These calculated values have been blurred a little, so none is exact

We ran approximate hybrid DFT (HSE06) on a magnesium–vacancy defect pair (MgHf–VO) in monoclinic HfO2 [P21/c] (remark: the host may rearrange around Mg_Hf–v_O(+2)) and found that its transition level above valence band (+2/0) is 1.03 eV.